Mg5Ga2Cu3Ag30 [No. 123] / ML-r2SCAN meta-GGA / G-modulus: 26.3 GPa
MgFeIr [No. 129] / ML-r2SCAN meta-GGA / G-modulus: 71 GPa
Zn2PtBi [No. 51] / ML-r²SCAN+rVV10 / G-modulus: 23.1 GPa
BaGaNi2Si6 [No. 38] / ML-r2SCAN meta-GGA / G-modulus: 62 GPa
MgHfZr2N4 [No. 131] / ML-r2SCAN meta-GGA / G-modulus: 180 GPa
Ta3RhMo2C [No. 55] / ML-r2SCAN meta-GGA / G-modulus: 121 GPa
TaPt6Sn [No. 123] / ML-r2SCAN meta-GGA / G-modulus: 70 GPa
LaMg4Tl2 [No. 136] / ML-r2SCAN meta-GGA / G-modulus: 24.7 GPa
NbIn3Fe2Te2S12 [No. 62] / ML-r²SCAN+rVV10 / G-modulus: 20.7 GPa
BaPd2PtIn4 [No. 166] / ML-r2SCAN meta-GGA / G-modulus: 26.5 GPa
CoAl12 [No. 148] / ML-r2SCAN meta-GGA / G-modulus: 48.9 GPa
Mg23ZnSn4O32 [No. 65] / ML-DFT (PBEsol) / G-modulus: 97 GPa